ML estimates for possibly hypothetical materials:

Crystal & Space group & System & Functional & Remark & Result \\
\hline
Na2O2Br & C2/m & - & ML-HSE06 & - & estimated energy band gap 2.40 eV \\
Ba2 Ge1 O3 & P2_13 & point defect Ba_{i} & ML-DD-RSH-CAM & further charges may be stable & (1+/0) charge transition level above the VBM 3.63 eV \\